{"compound": "Nb2 O5", "space_group": "Pmma, No. 51", "method": "ML-HSE06", "estimated E_gap [eV]": 3.14}
{"compound": "Al1 Cu2 In1 Se4", "space_group": "P2221, No. 17", "method": "ML-HSE06", "estimated E_gap [eV]": 1.34}